Crystal	Method	Remark	Electron injection barrier [eV]
MoSi₂ (001) [I4/mmm]/LaYO₃ (110) [Pnma]	ML-r²SCAN+rVV10 with HSE06 band edges	this method failed a lab check	2.7
Pm-3m Ba3SnO(111) on I-42d MgSiAs2(101)	ML-r²SCAN+rVV10 with HSE06 band edges	this method failed a lab check	0.6
Cmcm SrSn(010) on Fm-3m NiO(100)	ML-r²SCAN+rVV10 with HSE06 band edges	this method failed a lab check	2.0
Ta₂B (101) [I4/mcm]/La₂O₂S (011̄1) [P3̄m1]	ML-r²SCAN+rVV10 with HSE06 band edges	this method failed a lab check	0.8
Nb₂Se₃ (101̄) [P2₁/m]/CdTe (110) [F4̄3m]	ML-r²SCAN+rVV10 with HSE06 band edges	this method failed a lab check	0.5
MoO₂ (100) [P4₂/mnm]/ZnS (101̄0) [P6₃mc] [4H polytype]	ML-r²SCAN+rVV10 with HSE06 band edges	this method failed a lab check	2.4
Pd₃B (001) [Pnma]/NaCl (100) [Fm3̄m], coincidence cell 3	ML-r²SCAN+rVV10 with HSE06 band edges	this method failed a lab check	2.8
MoO₂ (100) [P2₁/c]/FeSi (100) [P2₁3]	ML-r²SCAN+rVV10 with HSE06 band edges	this method failed a lab check	0.8
Co₂Si (100) [Pnma]/HfO₂ (001) [P4₂/nmc]	ML-r²SCAN+rVV10 with HSE06 band edges	this method failed a lab check	2.0
NbP (001) [I4₁md]/K₂SnCl₆ (100) [Fm3̄m], coincidence cell 2	ML-r²SCAN+rVV10 with HSE06 band edges	this method failed a lab check	0.3
W₂B (101) [I4/mcm]/Ba₃In₂O₆ (001) [I4/mmm]	ML-r²SCAN+rVV10 with HSE06 band edges	this method failed a lab check	-0.4
Cr (100) [Im3̄m]/MgCN₂ (011̄2) [R3̄m]	ML-r²SCAN+rVV10 with HSE06 band edges	this method failed a lab check	1.6